Approximate values from a learned model for possibly hypothetical materials (not calculations)

ML-r2SCAN+rVV10 run on rutile-structured MgF2(110)/Cd(0001) interface (remark: this method failed a lab check) finished: work of separation W_sep = 0.39 J m-2
ML-r2SCAN+rVV10 run on Sn-terminated orthorhombic perovskite-structured CaSnO3(010)/Na(110) interface (remark: this method failed a lab check) finished: work of separation W_sep = 1.62 J m-2
ML-r2SCAN+rVV10 run on rock salt-structured KCl(001)/Re(0001) interface (remark: this method failed a lab check) finished: work of separation W_sep = 0.43 J m-2
ML-r2SCAN+rVV10 run on Sr-terminated cubic perovskite-structured SrVO3(001)/Ni(111) interface (remark: this method failed a lab check) finished: work of separation W_sep = 1.24 J m-2
ML-r2SCAN+rVV10 run on ilmenite-structured MgTiO3(10−14)/Ga(010) interface (remark: this method failed a lab check) finished: work of separation W_sep = 0.74 J m-2
ML-r2SCAN+rVV10 run on N-terminated antiperovskite-structured Ti3AlN(001)/Sb(0001) interface (remark: this method failed a lab check) finished: work of separation W_sep = 1.01 J m-2
ML-r2SCAN+rVV10 run on fluorite-structured CoSi2(111)/Pd(001) interface (remark: this method failed a lab check) finished: work of separation W_sep = 4.32 J m-2
ML-r2SCAN+rVV10 run on SiC(11−20) (4H type)/Ca(111) interface (remark: this method failed a lab check) finished: work of separation W_sep = 2.33 J m-2
ML-r2SCAN+rVV10 run on Bi(0001) on C-ended MoC(0001) (tungsten carbide structure) (remark: this method failed a lab check) finished: work of separation W_sep = 1.64 J m-2
ML-r2SCAN+rVV10 run on Pt(001) on NbN(110) (rock salt structure) (remark: this method failed a lab check) finished: work of separation W_sep = 4.09 J m-2
ML-r2SCAN+rVV10 run on rock salt-structured NaF(110)/Pb(111) interface (remark: this method failed a lab check) finished: work of separation W_sep = 0.34 J m-2
ML-r2SCAN+rVV10 run on K(110) on Li3PO4(110) (lithiophosphate structure) (remark: this method failed a lab check) finished: work of separation W_sep = 0.20 J m-2
ML-r2SCAN+rVV10 run on Re(0001) on S-ended Ti2SC(0001) (211 MAX structure) (remark: this method failed a lab check) finished: work of separation W_sep = 2.68 J m-2
ML-r2SCAN+rVV10 run on Ta-terminated CuAl2-structured Ta2B(001)/Cr(110) interface (remark: this method failed a lab check) finished: work of separation W_sep = 4.64 J m-2
ML-r2SCAN+rVV10 run on Cu(001) on Mo2C(110) (ζ-Fe2N structure) (remark: this method failed a lab check) finished: work of separation W_sep = 3.47 J m-2
ML-r2SCAN+rVV10 run on Ti-terminated 312 MAX-structured Ti3AlC2(0001)/CuZn(110) interface (remark: this method failed a lab check) finished: work of separation W_sep = 3.99 J m-2
ML-r2SCAN+rVV10 run on rhombohedral perovskite-structured LaAlO3(11−20)/Pb(111) interface (remark: this method failed a lab check) finished: work of separation W_sep = 0.52 J m-2
ML-r2SCAN+rVV10 run on Nb(110) on N-ended MoN(11−20) (δ-MoN structure) (remark: this method failed a lab check) finished: work of separation W_sep = 4.17 J m-2
ML-r2SCAN+rVV10 run on rock salt-structured MgO(110)/Bi(0001) interface (remark: this method failed a lab check) finished: work of separation W_sep = 0.54 J m-2
ML-r2SCAN+rVV10 run on MoN-terminated δ-MoN-structured MoN(11−20)/Pt(111) interface (remark: this method failed a lab check) finished: work of separation W_sep = 3.78 J m-2
ML-r2SCAN+rVV10 run on rock salt-structured HfC(001)/Hf(0001) interface (remark: this method failed a lab check) finished: work of separation W_sep = 3.22 J m-2
ML-r2SCAN+rVV10 run on Mg-terminated aluminium diboride-structured MgB2(0001)/Be(0001) interface (remark: this method failed a lab check) finished: work of separation W_sep = 2.59 J m-2
ML-r2SCAN+rVV10 run on TiO2-terminated cubic perovskite-structured SrTiO3(001)/Cd(0001) interface (remark: this method failed a lab check) finished: work of separation W_sep = 0.66 J m-2
ML-r2SCAN+rVV10 run on La(111) on MgAl2O4(001) (spinel structure) (remark: this method failed a lab check) finished: work of separation W_sep = 0.94 J m-2
ML-r2SCAN+rVV10 run on ζ-Fe2N-structured Mo2C(111)/Rh(111) interface (remark: this method failed a lab check) finished: work of separation W_sep = 4.26 J m-2
ML-r2SCAN+rVV10 run on HfO2(001) (baddeleyite type)/Tl(0001) interface (remark: this method failed a lab check) finished: work of separation W_sep = 0.54 J m-2
ML-r2SCAN+rVV10 run on Nb(110) on Pt2Si(100) (ThH2 structure) (remark: this method failed a lab check) finished: work of separation W_sep = 4.21 J m-2
ML-r2SCAN+rVV10 run on Ta-terminated CuAl2-structured Ta2B(001)/CoAl(110) interface (remark: this method failed a lab check) finished: work of separation W_sep = 4.70 J m-2
ML-r2SCAN+rVV10 run on Nb(110) on La2SiO5(100) (X1 oxyorthosilicate structure) (remark: this method failed a lab check) finished: work of separation W_sep = 1.38 J m-2
ML-r2SCAN+rVV10 run on CuPd(110) on BeO(10−10) (wurtzite structure) (remark: this method failed a lab check) finished: work of separation W_sep = 0.88 J m-2
ML-r2SCAN+rVV10 run on In(101) on WB(110) (α-MoB structure) (remark: this method failed a lab check) finished: work of separation W_sep = 1.83 J m-2
ML-r2SCAN+rVV10 run on Ti(0001) on YF3(001) (β-YF3 structure) (remark: this method failed a lab check) finished: work of separation W_sep = 1.39 J m-2